Estimated by a model fitted to DFT

crystal & functional & remark & work of interfacial separation [J/m^2] \\
\hline
β′-NbRu (101)/rhombohedral SrNiF6 (11-20) & ML-predicted r²SCAN+rVV10 & this method failed a lab check: work of separation & 4.75 \\
tetragonal ZnSnP2 (101)/zircon-type NbBO4 (100) & ML-predicted r²SCAN+rVV10 & - & 0.65 \\
marcasite-type NiSb2 (101)/hexagonal Zn (0001) & ML-predicted r²SCAN+rVV10 & - & 1.06 \\
tetragonal GeO2 (100)/rhombohedral FeBO3 (10-14) & ML-predicted r²SCAN+rVV10 & - & 0.67 \\
orthorhombic Ni2Ge (100)/orthorhombic ZrTe5 (010) & ML-predicted r²SCAN+rVV10 & - & 0.94 \\
tetragonal AgLaOS (001)/orthorhombic BaPbO3 (001) & ML-predicted r²SCAN+rVV10 & - & 1.08 \\
bcc Ta (100)/tetragonal Zr5Te4 (100) & ML-predicted r²SCAN+rVV10 & - & 1.84 \\
cubic NiAl (110)/tetragonal Sr4As2O (001) & ML-predicted r²SCAN+rVV10 & this method failed a lab check: work of separation & 0.97 \\